A fitted model's guesses (not calculations).

With ML-r2SCAN, we obtain for amorphous (La2O3)0.562(HfO2)0.266(TiO2)0.172 (remark: a learned potential made the glass) a static dielectric constant of 25.
With ML-r2SCAN, we obtain for amorphous InSnMgSiOx (In:Sn:Mg:Si = 47:25:21:7) (remark: a learned potential made the glass) a static dielectric constant of 14.
With ML-r2SCAN, we obtain for amorphous (ZnO)0.65(HfO2)0.35 (remark: a learned potential made the glass) a static dielectric constant of 16.
With ML-r2SCAN, we obtain for amorphous Si80Ca12H8 at 2.381 g/cm³ (remark: a learned potential made the glass) a static dielectric constant of 17.
With ML-r2SCAN, we obtain for amorphous Ga30Ni30In20Al20 oxide (remark: a learned potential made the glass) a static dielectric constant of 12.
Calculations on amorphous Mo69Hf22N9 oxide with ML-r2SCAN (remark: a learned potential made the glass) yield a static dielectric constant of 12.
With ML-r2SCAN, we obtain for amorphous (La2O3)0.43(Ta2O5)0.38(Nb2O5)0.19 (remark: a learned potential made the glass) a static dielectric constant of 21.
Calculations on amorphous (In2O3)0.467(Ta2O5)0.2(ZnO)0.333 with ML-r2SCAN (remark: a learned potential made the glass) yield a static dielectric constant of 18.
With ML-r2SCAN, we obtain for amorphous (B2O3)0.685(P2O5)0.167(TiO2)0.148 (remark: a learned potential made the glass) a static dielectric constant of 4.6.
Calculations on amorphous (In2O3)0.72(Na2O)0.16(Y2O3)0.12 with ML-r2SCAN (remark: a learned potential made the glass) yield a static dielectric constant of 15.
Calculations on amorphous (B2O3)0.32(Al2O3)0.28(SiO2)0.4 with ML-r2SCAN (remark: a learned potential made the glass) yield a static dielectric constant of 4.8.
Calculations on amorphous Y64H36 at 2.096 g/cm³ with ML-r2SCAN (remark: a learned potential made the glass) yield a static dielectric constant of 15.
With ML-r2SCAN, we obtain for amorphous Ca25N46H29 (at.%, mass density 1.903 g cm⁻³) (remark: a learned potential made the glass) a static dielectric constant of 10.
Calculations on amorphous Ge22In12Te49Se17 with ML-r2SCAN (remark: a learned potential made the glass) yield a static dielectric constant of 23.
With ML-r2SCAN, we obtain for amorphous (SiO2)0.701(Y2O3)0.299 (remark: a learned potential made the glass) a static dielectric constant of 10.
With ML-r2SCAN, we obtain for amorphous Si0.49Mg0.47Ca0.04O1.011N0.319 (remark: a learned potential made the glass) a static dielectric constant of 9.
With ML-r2SCAN, we obtain for amorphous (SiO2)0.964(Li2O)0.036 (remark: a learned potential made the glass) a static dielectric constant of 4.1.
Calculations on amorphous Sn74Zn24Sb2 oxide with ML-r2SCAN (remark: a learned potential made the glass) yield a static dielectric constant of 15.
Calculations on amorphous Si74N18C5H3 (mass density 2.424 g cm⁻³) with ML-r2SCAN (remark: a learned potential made the glass) yield a static dielectric constant of 16.
With ML-r2SCAN, we obtain for amorphous Si52Te11S37 (at.%) (remark: a learned potential made the glass) a static dielectric constant of 8.
Calculations on amorphous (In2O3)0.527(ZnO)0.275(SiO2)0.107(SnO2)0.092 with ML-r2SCAN (remark: a learned potential made the glass) yield a static dielectric constant of 15.
With ML-r2SCAN, we obtain for amorphous (SrO)0.837(WO3)0.143(Ta2O5)0.02 (remark: a learned potential made the glass) a static dielectric constant of 14.
With ML-r2SCAN, we obtain for amorphous (HfO2)0.773(Lu2O3)0.227 (remark: a learned potential made the glass) a static dielectric constant of 18.
Calculations on amorphous (In2O3)0.399(SnO2)0.601 with ML-r2SCAN (remark: a learned potential made the glass) yield a static dielectric constant of 16.
Calculations on amorphous (Al2O3)0.681(TiO2)0.319 with ML-r2SCAN (remark: a learned potential made the glass) yield a static dielectric constant of 11.
Calculations on amorphous (Al2O3)0.324(SiO2)0.529(Y2O3)0.147 with ML-r2SCAN (remark: a learned potential made the glass) yield a static dielectric constant of 8.
Calculations on amorphous (In2O3)0.393(SnO2)0.357(ZnO)0.214(Bi2O3)0.036 with ML-r2SCAN (remark: a learned potential made the glass) yield a static dielectric constant of 16.
Calculations on amorphous Y0.43Si0.43Al0.14O1.184N0.354 with ML-r2SCAN (remark: a learned potential made the glass) yield a static dielectric constant of 12.
Calculations on amorphous (B2O3)0.508(SiO2)0.333(Al2O3)0.158 with ML-r2SCAN (remark: a learned potential made the glass) yield a static dielectric constant of 4.0.
Calculations on amorphous (SiO2)0.621(Al2O3)0.13(CaO)0.249 with ML-r2SCAN (remark: a learned potential made the glass) yield a static dielectric constant of 6.6.
Calculations on amorphous Ge26Sb17S57 (at.%) with ML-r2SCAN (remark: a learned potential made the glass) yield a static dielectric constant of 14.
Calculations on amorphous Si68Fe28Ge4 oxide with ML-r2SCAN (remark: a learned potential made the glass) yield a static dielectric constant of 5.2.